compound  symmetry  method  result
Nb12PRh2C7  No. 4  ML-DFT (r2SCAN)  interband ε2 (1.25 eV) 41.4
NaSiO5As  No. 33  ML-r2SCAN shifted to the HSE06 gap  efficiency of an ideal solar cell 0.5 μm thick by direct absorption 0.0 %
Sr3La2Ge3O12  Ia-3d  ML-DFT (r2SCAN)  net magnetic moment 0.000 μB per atom
C7H5CdN3S2  P21/c  ML-r2SCAN+rVV10 shifted to the HSE06 gap  refractive index at 589 nm 1.94
N3Bi5Ba  No. 157  ML-DFT (r2SCAN)  Young's modulus 25.5 GPa
Eu2Te3S12  No. 113  ML-DFT (r2SCAN)  elastic constant (C13) 16 GPa
Mn2TaCa2SrGeO11  No. 2  ML-r2SCAN+U shifted to the HSE06 gap  refractive index at long wavelengths 2.37
Hf3Y8OSe3  No. 166  ML-DFT (r2SCAN)  interband ε2 (5 eV) 6.13
GaIrTiMg  No. 216  ML-DFT (r2SCAN)  highest phonon frequency 354 cm-1
interface of Al0.75Ga0.25Sb with GaSb grown on InAs(001)  -  ML-HSE06 + SOC  predicted second layer's gap 0.605 eV
Ga2Y2LaBa3Ge6As4  No. 156  ML-DFT (r2SCAN)  reflectance (550 nm) 40.6 %
MgCo3Ti2  No. 123  ML-DFT (r2SCAN)  states at Fermi level 0.382 per eV per atom